Approximate values from a learned model for real and hypothetical materials

[ML-r2SCAN+rVV10 with HSE06 band edges] NaBr(100) [Fm-3m]/InBO3(10-11) [R-3c] heterostructure: valence offset (film less substrate) = 0.68 eV
[ML-r2SCAN+rVV10 with HSE06 band edges] P6222 NbSi2(0001) on Cmc21 Bi2GeO5(100) (remark: this method failed a lab check): electron barrier = 0.76 eV